# ML estimates for real and hypothetical materials

Crystal & Symmetry & Case & Theory & Remark & Result \\
\hline
Li2ZrMn2Ge3O11 & R-3m & - & ML-r2SCAN+U & without LO-TO splitting & maximum zone-center phonon frequency (no LO-TO splitting) 823 cm^-1 \\
Sc8CoNi2 & C2/m & - & ML-DFT (r2SCAN) & - & plasma energy 1.70 eV \\
a-Sb22Te78 (at.%) & - & - & an ML model of a learned potential & - & mass per unit volume 6.09 g/cc \\
NbSe2–monolayer h-BN interface & - & - & ML-r2SCAN+rVV10 with HSE06 band edges & this method failed a lab check & φBn 3.99 eV \\
BaBiVO5 & P21/c & - & ML-DFT (r2SCAN) & - & electron effective mass 3.5 m_0 \\
Dy on an AlSb(001) substrate & - & - & ML-DFT (r2SCAN) & - & interfacial energy -1.84 J m⁻² \\
Al0.1875Ga0.8125N/In0.125Al0.5Ga0.375N on AlN(0001) & - & - & ML-HSE06 with spin–orbit coupling & this method failed a lab check & valence-band edge of the first layer above that of the second layer 0.00 eV \\
PdCO3 & P21/m & at T = 300 K & ML-r2SCAN+rVV10 & - & isotope-pure lattice thermal conductivity (LTC) 14.8 W/mK \\